{"formula": "Y2OS2", "sg": "P2_1/c", "case": "chromium-for-yttrium substitution", "xc": "ML-r2SCAN with HSE06 band edges", "remark": "further charges may be stable", "E(0/-1) - E_VBM [eV]": 1.67}
{"formula": "BiTaO4", "sg": "Pnna", "case": "W on Ta's site", "xc": "ML-r2SCAN with HSE06 band edges", "remark": "further charges may be stable", "E(0/-1) - E_VBM [eV]": 3.91}